Surrogate-model predictions

- C2/m TaAs2(10-1) on P4/nmm InBi(001): ML-r2SCAN+rVV10 work of separation W_sep 0.62 J/m2
- cubic SrTl(100)/MgCu2-type ZrW2(100): ML-r2SCAN+rVV10 work of separation W_sep 2.88 J/m2
- AgMg(110)/TiSi2(010) (C54 type) stack: ML-r2SCAN+rVV10 (remark: this method has passed no lab check, and failed one on pairs that react) work of separation W_sep 1.99 J/m2
- Cmcm Zr3AlN(001) on F-43m BAs(111)B: ML-r2SCAN+rVV10 (remark: this method failed a lab check: work of separation) work of separation W_sep 2.98 J/m2
- Fe2P-type Pd2Si(10-10)/cubic Rb2TeCl6(111): ML-r2SCAN+rVV10 (remark: this method failed a lab check: work of separation) work of separation W_sep 0.49 J/m2
- cubic Mo3Ge(100)/413 MAX phase AlTi4N3(0001): ML-r2SCAN+rVV10 work of separation W_sep 4.92 J/m2
- P63/mmc Ta4AlC3(0001) on P63/mmc Tm(10-11): ML-r2SCAN+rVV10 work of separation W_sep 3.45 J/m2
- Fm-3m Ir2P(111) on Pnma SrZnO2(001): ML-r2SCAN+rVV10 (remark: this method failed a lab check: work of separation) work of separation W_sep 1.61 J/m2
- face-centered cubic Al(110)/cation-ordered rock-salt Li3NbO4(110): ML-r2SCAN+rVV10 (remark: this method failed a lab check: work of separation) work of separation W_sep 0.97 J/m2
- P63/mmc Ti(10-11) on Fm-3m TaN(100): ML-r2SCAN+rVV10 work of separation W_sep 3.81 J/m2
- orthorhombic AuSn4(010)/tetragonal Ba2Nb5O9(001): ML-r2SCAN+rVV10 work of separation W_sep 1 J/m2
- Cmc21 Cs2S3(010) on I-42d SiO2(110): ML-r2SCAN+rVV10 work of separation W_sep 0.64 J/m2
- face-centered cubic Pb(100)/orthorhombic Mo2C(111): ML-r2SCAN+rVV10 work of separation W_sep 2.36 J/m2
- cubic Mo3Si(100)/face-centered cubic Pd(100): ML-r2SCAN+rVV10 work of separation W_sep 4.86 J/m2
- Pm-3m RuAl(110) on Fm-3m NdSe(100): ML-r2SCAN+rVV10 work of separation W_sep 2.37 J/m2
- tetragonal Sr2TiO4(110)/orthorhombic BaCO3(001): ML-r2SCAN+rVV10 work of separation W_sep 0.68 J/m2